{"compound": "BiNTe", "space_group": "Cmce, #64", "system": "Bi-site vacancy (VBi), at the chemical potential limit most favorable to the defect", "method": "ML-r²SCAN with HSE06 band edges", "remark": "further charges may be stable", "formation energy with Fermi level in mid gap [eV]": 1.39}
{"compound": "cadmium pyroborate", "space_group": "P-1, #2", "system": "interstitial H (H(i))", "method": "an ML model of the study of a defect (r²SCAN, against HSE06's band edges)", "remark": "further charges may be stable", "defect's formation energy in mid-gap, under the growth that favours it [eV]": 0.31}
{"compound": "MoErO4F", "space_group": "C2/m, #12", "system": "F-site vacancy (VF), at the chemical potential limit most favorable to the defect", "method": "ML-r²SCAN with HSE06 band edges", "remark": "further charges may be stable", "formation energy with Fermi level in mid gap [eV]": -0.74}
{"compound": "ZrCa2O4", "space_group": "Pbam, #55", "system": "H at the O position (HO), at the chemical potential limit most favorable to the defect", "method": "ML-r²SCAN with HSE06 band edges", "remark": "further charges may be stable", "formation energy with Fermi level in mid gap [eV]": 0.08}